Estimates, from a fitted model

Table. ML-estimated Poisson ratio.
GeRu₂C, 0.32
germanium carbide (GeC), 0.16
V₃Nb₂C₄N, 0.23
FeCdGe, 0.31
Ti₆AlSi₀.₃Ge₀.₇C₄, 0.18